Approximate values from a learned model for real and hypothetical materials (not first-principles results).

## Al3InCu4Au2 in Pca21
ML-DFT-r2SCAN results
estimated band gap: 0.00 eV

## Rh2In3Sb in Pn-3m, No. 224
ML-DFT-r2SCAN results
estimated band gap: 0.00 eV

## CsNiPaS3 in P2_1/m, No. 11
ML-r2SCAN+rVV10 results
estimated band gap: 0.21 eV

## Sc3V6C8 in P-6m2, No. 187
ML-DFT-r2SCAN results
estimated band gap: 0.00 eV

## Al2Tl5B3Se15 in Cc
ML-DFT-r2SCAN results
estimated band gap: 1.16 eV

## V3AlO6 in P-3m1, No. 164
ML-DFT-r2SCAN results
estimated band gap: 0.32 eV

## Zr3CoAs2 in Ibam, No. 72
ML-DFT-r2SCAN results
estimated band gap: 0.00 eV

## GaMg8Al15O32 in R-3m, No. 166
ML-DFT-r2SCAN results
estimated band gap: 5.84 eV